Estimated by a model fitted to DFT

R-3m RbLuS2(0001) with a P6_3/mmc Ti2GaN(0001) overlayer
functional: ML-estimated r²SCAN+rVV10
remark: this method failed a lab check: work of separation
work of separation: 0.32 J m-2

C2/m In2Ge2O7(110) with a Fd-3m SrPd2(111) overlayer
functional: ML-estimated r²SCAN+rVV10
remark: this method failed a lab check: work of separation
work of separation: 1.69 J m-2

Fddd RuGa2(001) on R-3 Te4O9(0001)
functional: ML-estimated r²SCAN+rVV10
work of separation: 1.1 J m-2

Fm-3m Au(100) on I4/mmm TiAl3(101)
functional: ML-estimated r²SCAN+rVV10
work of separation: 3.29 J m-2

Fm-3m LaBi(100) with a Pm-3m CoGa(111) overlayer
functional: ML-estimated r²SCAN+rVV10
work of separation: 2.18 J m-2

P4/mbm Mo3B2(201) with a Pm-3n Mo3Ge(110) overlayer
functional: ML-estimated r²SCAN+rVV10
work of separation: 4.76 J m-2

R-3m CuCrO2(11-20) with a P6_3/mmc Zr(0001) overlayer
functional: ML-estimated r²SCAN+rVV10
remark: this method failed a lab check: work of separation
work of separation: 3.31 J m-2

Fm-3m YSe(100) with a Pnma ZrGe(110) overlayer
functional: ML-estimated r²SCAN+rVV10
work of separation: 1.33 J m-2